crystal  symmetry  system  theory  remark  result
amorphous Co74Hf19La7 oxide  -  -  ML-r2SCAN with HSE06's shift  a learned potential made the glass; this method failed a lab check  refractive index n at λ = 633 nm 2.075
Mg5Zr3O11  P-1  Mg vacancy, in the growth that favours it most  ML-r2SCAN with HSE06 band edges  further charges may be stable  defect formation energy ΔHD,q (q = -1, EF = EV) 5.06 eV
Au₂MnRu  P4/mmm  -  ML-r2SCAN meta-GGA  -  crystallographic density Dx 14.6 g cm⁻³
Be₄Gd₄Ge₂K₁₀O₁₆S₃  P-1  -  ML-r2SCAN meta-GGA  -  maximum on-site magnetic moment 6.9 Bohr magnetons
AlTi₂Zn₅  Pbam  -  ML-r2SCAN meta-GGA  -  vt 3.36 km/s
AgBaCoP  P4/nmm  -  ML-r2SCAN meta-GGA  -  TD 230 K
C₂₀H₁₄F₂N₂  P2₁/c  -  ML-r2SCAN+rVV10 shifted to the HSE06 gap  -  η_max of an ideal 0.5 μm thick solar cell (direct transitions only) 7.7 %
ordered ZnTe₀.₇₅Se₀.₂₅  I-42m  -  ML-r2SCAN+rVV10 and r2SCAN  -  max. e31,f (clamped film) 0.0260 C/m2
Al₄LuY  F-43m  -  ML-r2SCAN meta-GGA  -  interband ε2 at 1 eV 21.1
As₄Rh₂Sr₃  C2/m  -  ML-r2SCAN meta-GGA  -  plasma frequency along the direction where it is highest 3.41 eV
O₇RuY₃  C222₁  -  ML-r2SCAN meta-GGA  -  minimum phonon thermal conductivity 1.51 W/(m K)
Br₄F₁₀MnNi₃Rb₆  C2/c  -  ML-r2SCAN+U shifted to the HSE06 gap  -  η_max of an ideal 0.5 μm thick solar cell (direct transitions only) 0.2 %